Machine-learning estimates for possibly hypothetical materials.

SiPd9Au17 [Cmc21]
functional: ML-r2SCAN meta-GGA
width of hyperbolic range: 0.000 eV

Sc3Pd12Ga [P4/mmm]
functional: ML-r2SCAN meta-GGA
width of hyperbolic range: 0.000 eV